{"compound": "cubic CsK2As", "space_group": "Fm-3m", "method": "ML-DFT (r2SCAN)", "electronic dielectric permittivity ε_el (r2SCAN meta-GGA)": 6.2}